# Neural-network predictions for known or invented materials

When Ti8FeNiB12 (I4mm) is calculated with ML-r2SCAN, the atomization energy per atom is 6.41 eV per atom.